Crystal & Symmetry & Case & Theory & Remark & Result \\
\hline
rhombohedral Pt₂RbS₃ & No. 166 & Br-for-S substitution (Br_S) & ML-DD-RSH-CAM & further charges may be stable & (-/0) acceptor level above the valence band 2.11 eV \\
orthorhombic O₃SiZn & No. 72 & (130) face & ML-r2SCAN+U & - & surface energy per unit area 0.99 J m⁻² \\
junction between Zn₀.₂₅Cd₀.₇₅S₀.₅Te₀.₅ and In₀.₃₇₅Ga₀.₆₂₅As₀.₃₇₅Sb₀.₆₂₅, pseudomorphic on InP(001) & - & - & ML-HSE06 + SOC & this method failed a lab check & CBO (second layer relative to the first layer) -0.02 eV \\
Ca5Pt2Sn5 & C2/m & (023) surface & ML-DFT (r2SCAN) & - & WF 3.38 eV \\
orthorhombic C₂₀H₁₂TaAs₂O₄ & No. 21 & neutral H vacancy (V_H), H-rich conditions & ML-r2SCAN+rVV10 & - & E_f 1.88 eV \\
cubic NTi₃Zn₃ & No. 227 & neutral N vacancy (V_N), N-rich conditions & ML-DFT (r2SCAN) & - & E_f 4.69 eV \\
Pm-3m SrZrO3(100) on C2/c SrAl4O7(110) & - & - & ML-r2SCAN+rVV10 with HSE06 band edges & - & VBO (film relative to the substrate) 0.54 eV \\
tetragonal Ge₂Si₂Sr₃Te & No. 121 & - & ML-r2SCAN+rVV10 & - & mh* 0.77 mₑ \\
orthorhombic Ag₂OPbS₂ & No. 36 & (110) face & ML-r2SCAN+rVV10 & - & ionization potential 5.50 eV \\
Ru(0001) on YVO4(100) (zircon structure) & - & - & ML-r2SCAN+rVV10 with HSE06 band edges & - & Schottky barrier Φn 0.52 eV \\
BrNa₃O antiperovskite & - & (110) face, from the bulk band edges & ML-DFT (r2SCAN) & - & ionization potential 2.99 eV \\
TaRhSb & F-43m & (110) surface & ML-RPBE & - & E_ads of H₂O (RPBE) -0.60 eV \\